Crystal & Space group & Functional & Density ρ [g/cm³] \\
\hline
ScNiIn3 & #167 & ML-r²SCAN+U & 7.19 \\